## Hf5Ti2N8 (I4/m, #87), (0 0 1) face
ML-r2SCAN results
E_vac − EF: 2.42 eV

## magnesium metagermanate (Cmcm, #63), H_i defect
an ML model of the study of a defect (r2SCAN, against HSE06's band edges) results
remark: further charges may be stable
formation energy of the defect with the Fermi level at mid-gap, under growth conditions that favour it: 0.58 eV

## TiSb2 on AlGaSb2(110)
ML-r2SCAN with HSE06 band edges results
remark: this method failed a lab check
n-type SBH: 0.45 eV

## Na4Bi (I4/m, #87)
ML-r2SCAN results
heat of formation: -0.30 eV atom⁻¹

## C10H20Cl2N4Pd (P21/c, #14)
ML-r2SCAN+rVV10 results
electron effective mass m*: 13.6 m₀

## amorphous Ti72B22Si6 oxide
ML-r2SCAN+rVV10 results
remark: a learned potential made the glass
ΔEf: -3.09 eV atom⁻¹

## amorphous ZrO2 with a Mo3Sr metal gate
ML-r2SCAN results
remark: a learned potential made the glass
work of separation with slabs frozen at the interface geometry: 2.69 J/m²

## Ba2ThMoO6 (Amm2)
ML-r2SCAN+U results
shear modulus: 58 GPa

## BaVF6 (P-1, #2)
ML-r2SCAN+U results
electron effective mass m*: 17.2 m₀

## Tl3Cd2SnF9 (P-3m1)
ML-r2SCAN results
effective mass (holes): 2.54 m₀

## Ag2Cr2VS6 (C2/m), (001) surface
ML-r2SCAN+rVV10 results
E_vac − E_VBM: 4.07 eV

## cubic Laves phase YNi2 (110)/orthorhombic GeS (100) junction
ML-r2SCAN+rVV10 results
remark: this method failed a lab check
separation work: 2.49 J/m²

## Sr4MnAgSn5Rh9 (P-1, #2)
ML-r2SCAN results
heat of formation: -0.55 eV atom⁻¹

## LiY2F7 (Cmm2, #35)
ML-r2SCAN results
effective mass (holes): 9.0 m₀

## Co2Ta4Se13 (Cmc21, #36)
ML-r2SCAN+rVV10 results
bulk modulus B: 37.6 GPa

## Ir56Ni19P25 amorphous alloy (at.%)
ML-r2SCAN results
remark: a learned potential made the glass
density (d): 14.57 g/cm^3

## F-43m AlAs(110) on C2/m As2Te3(001)
ML-r2SCAN+rVV10 with HSE06 band edges results
VBO (film − the substrate): -0.52 eV

## amorphous W72B28 oxide
ML-r2SCAN+rVV10 results
remark: a learned potential made the glass
modulus of elasticity in tension: 37.0 GPa

## La4Al2O9 (P21/c, #14), temperature: 300
ML-r2SCAN results
r2SCAN-BTE orientationally averaged lattice thermal conductivity at room temperature in the isotopically pure limit: 2.12 W/m-K

## SrIn2GaGe (Imm2, #44)
ML-r2SCAN results
Drude plasma energy ħΩ_p: 4.71 eV

## ScWAs3 (Cm, #8)
ML-r2SCAN+rVV10 results
bulk modulus B: 116 GPa

## P63/mmc ScTe(10-10) on P21 HfZrO4(001) [ferroelectric hafnia (100)]
ML-r2SCAN+rVV10 results
remark: this method failed a lab check
separation work: 0.78 J/m²

## BaP2O6 (P21/c), neutral Ba vacancy, Ba-rich
ML-r2SCAN results
formation enthalpy: 13.14 eV

## amorphous Sb52Mg48 oxide
ML-r2SCAN results
remark: a learned potential made the glass
formation energy E_f: -2.29 eV atom⁻¹